Machine-learning estimates, not calculations

{"compound": "P-3m1 SnS2(0001) on I4/mcm RbN3(100)", "method": "estimated r2SCAN+rVV10", "work of separation per unit area [J m⁻²]": 0.26}
{"compound": "Pm-3m Ti3InN(100) on Fm-3m Pt(100)", "method": "estimated r2SCAN+rVV10", "work of separation per unit area [J m⁻²]": 5.2}
{"compound": "rhombohedral PtTe(0001)/rock-salt LuN(100) stack", "method": "estimated r2SCAN+rVV10", "remark": "this method failed a lab check: work of separation", "work of separation per unit area [J m⁻²]": 0.97}
{"compound": "bcc Ta(110)/trigonal Sc2C(01-11) stack", "method": "estimated r2SCAN+rVV10", "work of separation per unit area [J m⁻²]": 3.25}